Estimates for ideal, clean interfaces

* Sm(0001) grown on InTe(111): ML-estimated r2SCAN+rVV10 separation work 2.13 J/m²
* RbLuSe2(0001) grown on NaN3(01-12): ML-estimated r2SCAN+rVV10 separation work 0.22 J/m²
* LaCrO3(100) grown on cubic ZnS(110): ML-estimated r2SCAN+rVV10 separation work 1.39 J/m²
* ZrSiS(001) grown on BaTe3(001): ML-estimated r2SCAN+rVV10 (remark: this method failed a lab check: work of separation) separation work 0.29 J/m²